# Estimates from a network trained on simulations for real and hypothetical materials

formula & symmetry & method & result \\
\hline
Rb4MnAl4Sn4Se8 & #186 & ML-DFT-HSE06 & optical dielectric constant 6.07 \\
ordered Na0.5Li0.5AlO2 & #10 & ML-DFT-r2SCAN & optical dielectric constant 2.88 \\
Sr3SiO5 & #186 & ML-DFT-r2SCAN & r2SCAN electronic dielectric constant 3.10 \\
Zn6Cd4HgTe10S & #2 & ML-DFT-r2SCAN & r2SCAN electronic dielectric constant 7.92 \\
KNaFe5Au5O16 & #19 & ML-r2SCAN+U and HSE06 & optical dielectric constant 5.67 \\
ZnIn2Se4 & I-4 & ML-r2SCAN and r2SCAN+rVV10 & optical dielectric constant 6.86 \\
ZrSnSbIrSe7 & #1 & ML-DFT-HSE06 & optical dielectric constant 11.7 \\
Sr2CoSbO6 & #65 & ML-r2SCAN+U and HSE06 & optical dielectric constant 4.54 \\
NaFeV2O7 & #5 & ML-DFT-HSE06 & optical dielectric constant 4.04 \\
HfCrF6 & #166 & ML-DFT-HSE06 & optical dielectric constant 2.00 \\
ordered Cs1.5Rb1.5VTeSe3 & #33 & ML-DFT-r2SCAN & optical dielectric constant 4.65 \\
Sr2SnSe4 & Pc & ML-r2SCAN and r2SCAN+rVV10 & optical dielectric constant 5.71 \\